{"compound": "Sn0.125Ge0.875/Ga0.5625Al0.4375As interface, coherently strained to (001)-oriented Si0.625Ge0.375", "method": "ML-HSE06 + SOC", "remark": "this method failed a lab check", "conduction band offset ΔE_c (positive if lower in Ge0.875Sn0.125) [eV]": 0.27}
{"compound": "Sc5PSe5", "space_group": "Pban", "method": "ML-r²SCAN+rVV10", "E_f [eV per atom]": -1.94}
{"compound": "monolayer α-In2Se3 (octahedral In down) on WSi2(110)", "method": "ML-r²SCAN+rVV10", "energy per unit area to separate the interface into unrelaxed slabs [J/m²]": 1.44}
{"compound": "Zn2GaSiAs4", "space_group": "I-42m", "system": "(100) surface", "method": "ML-r2SCAN meta-GGA", "work function φ [eV]": 5.08}